Machine-learning estimates, not calculations

compound; symmetry; system; functional; remark; result
beta-silicon carbide; -; Al–Cl complex (AlSi–ClSi); surrogate DFT-HSE06; -; binding energy of the complex (neutral pair from neutral constituents, energy released on pairing) 2.55 eV
monoclinic hafnium oxide; P2_1/c; Mg dopant on a Hf site complexed with a vanadium interstitial; ML-estimated DFT-HSE06; shallow levels aren't counted; trap level E_t − E_v (-3/-2) 5.46 eV